N in the Cu matrix (T = 900 K) by ML-DFT (r2SCAN) → segregation free energy at grain boundaries (ΔF_seg) -0.6 eV
a-(Nb2O5)0.439(HfO2)0.561 by ML-r²SCAN+rVV10 (remark: a learned potential made the glass) → energy of formation from the elements -3.2 eV atom⁻¹
BaSr2SnBO2Ti (P4/nmm) by ML-r²SCAN+rVV10 → predicted band-gap energy 0.0 eV
Zr48Ni35P17 amorphous alloy by ML-DFT (r2SCAN) (remark: a learned potential made the glass; the modulus is about 15% above a fully relaxed glass's) → modulus of elasticity in tension 115 GPa